Estimates for ideal, clean interfaces

surrogate r2SCAN+rVV10 gives the monoclinic PbTi₃O₇(001)/orthorhombic InGaN₂(110) [wurtzite (10-10)] interface a work of separation of 1.28 J/m².
surrogate r2SCAN+rVV10 gives Fm-3m La(111) on P-3m1 CaCd2As2(0001) (remark: this method failed a lab check: work of separation) a work of separation of 1.85 J/m².
surrogate r2SCAN+rVV10 predicts that the cubic Yb(111)/face-centered cubic Rh(111) interface has a work of separation of 3.66 J/m².
surrogate r2SCAN+rVV10 gives the tetragonal Sn(110)/hexagonal Nb₂AlC(0001) interface a work of separation of 3.36 J/m².
surrogate r2SCAN+rVV10 gives Sb(0001)/Na₂O(110) (remark: this method failed a lab check: a work of adhesion's change between two substrates) a work of separation of 0.47 J/m².
surrogate r2SCAN+rVV10 gives the cubic Ir(111)/tetragonal CuAl₂(101) interface a work of separation of 4.61 J/m².
surrogate r2SCAN+rVV10 predicts that Pbcn Mo2C(010) on Pm-3m LiTl(100) has a work of separation of 2.46 J/m².
surrogate r2SCAN+rVV10 gives TiAl(101) on NbSi2(0001) (C40 structure) (remark: this method has passed no lab check, and failed one on pairs that react) a work of separation of 4.11 J/m².
surrogate r2SCAN+rVV10 gives the rhombohedral RbPrSe₂(0001)/orthorhombic AlTaO₄(001) interface a work of separation of 0.39 J/m².
surrogate r2SCAN+rVV10 predicts that Tl(0001) on CaO(110) (rock salt structure) (remark: this method failed a lab check: a work of adhesion's change between two substrates) has a work of separation of 0.9 J/m².
surrogate r2SCAN+rVV10 gives the cubic HfRu(111)/tetragonal WSi₂(110) interface a work of separation of 4.99 J/m².
surrogate r2SCAN+rVV10 predicts that Pnma PdGe(011) on P-6m2 MoP(10-10) has a work of separation of 1.7 J/m².
surrogate r2SCAN+rVV10 gives the cubic ScAl₃(100)/cubic NiAl(110) interface a work of separation of 2.84 J/m².
surrogate r2SCAN+rVV10 gives F-43m GaP(100) on Cmce P(010) a work of separation of 0.37 J/m².
surrogate r2SCAN+rVV10 predicts that the tetragonal TiH₂(101)/TiO₂(101) (I4₁/amd) interface (remark: this method failed a lab check: work of separation) has a work of separation of 1.17 J/m².
surrogate r2SCAN+rVV10 gives the hexagonal Sr(101̄1)/cubic SrHg(110) interface a work of separation of 0.94 J/m².